These calculated values have been blurred a little, so none is exact

Task: estimate the approximate HSE06 result for substitutional C on the O site directly beside Sr on the Hf sublattice in ferroelectric orthorhombic HfO2.
Answer: E(0/-1) − E_VBM 3.69 eV